Task: estimate the ML-DFT-HSE06 result for an O monovacancy in Ga₂SrSiO₆ (space group #1) (remark: further charges may be stable).
Answer: E(0/+1) - E_VBM 2.8 eV

Task: estimate the ML-DD-RSH-CAM result for an O self-interstitial in GdCs₃Sb₂O₆ (space group #164) (remark: further charges may be stable).
Answer: E(0/+1) - E_VBM 1.2 eV

Q: What does ML-DFT-HSE06 give for an O monovacancy in ZnZrO₃ (zinc zirconate) (space group #62) (remark: further charges may be stable)?
A: The E(0/+1) - E_VBM is 3.6 eV.

Task: estimate the ML-r²SCAN+rVV10 with HSE06 band edges result for a Se-for-Sb substitution in Al₄SbAs₃ (space group #215) (remark: further charges may be stable).
Answer: E(0/+1) - E_VBM 1.3 eV

Task: estimate the ML-DFT-HSE06 result for an Al-for-Mg substitution in CdMgTe₂ (space group #8) (remark: further charges may be stable).
Answer: E(0/+1) - E_VBM 2.4 eV

Q: What does ML-r²SCAN with HSE06 band edges give for a Sr self-interstitial in SrO (strontium monoxide) (space group #225) (remark: further charges may be stable)?
A: The E(0/+1) - E_VBM is 4.8 eV.

Task: estimate the ML-DFT-HSE06 result for a Sn antisite on the Zn site in SnZnBaSe₄ (space group #43) (remark: further charges may be stable).
Answer: E(0/+1) - E_VBM 1.3 eV

Q: What does ML-DD-RSH-CAM give for a H interstitial defect in ZnSnO₃ (zinc tin trioxide) (space group #148) (remark: further charges may be stable)?
A: The E(0/+1) - E_VBM is 4.7 eV.

Task: estimate the ML-r²SCAN with HSE06 band edges result for interstitial P in KP2HS6 (space group C2/c) (remark: further charges may be stable).
Answer: E(0/+1) - E_VBM 1.4 eV

Q: What does ML-r²SCAN with HSE06 band edges give for a Fe-for-Na substitution in alpha-sodium cobalt(II) phosphate (remark: further charges may be stable)?
A: The E(0/+1) - E_VBM is 3.5 eV.

Task: estimate the ML-DFT-HSE06 result for Cr on Cu's site in YCuO2 (space group R-3m) (remark: further charges may be stable).
Answer: E(0/+1) - E_VBM 1.4 eV

Q: What does ML-r²SCAN with HSE06 band edges give for a Sb monovacancy in half-Heusler PtTmSb (remark: further charges may be stable; 4f levels left out)?
A: The E(0/+1) - E_VBM is 0.2 eV.

Q: What does ML-DFT-HSE06 give for a C-for-O substitution in WMg₃O₆ (space group #148) (remark: further charges may be stable)?
A: The E(0/+1) - E_VBM is 3.4 eV.

Q: What does ML-DFT-HSE06 give for O on N's site in InAl7N8 (space group P21/c) (remark: further charges may be stable)?
A: The E(0/+1) - E_VBM is 4.2 eV.

Q: What does ML-DFT-HSE06 give for a Nb-for-Zr substitution in ZrMgN₂ (space group #141) (remark: further charges may be stable)?
A: The E(0/+1) - E_VBM is 1.6 eV.

Q: What does ML-DFT-HSE06 give for O vacancy in SrAl3Zn2As3O3 (space group P3m1) (remark: further charges may be stable)?
A: The E(0/+1) - E_VBM is 0.5 eV.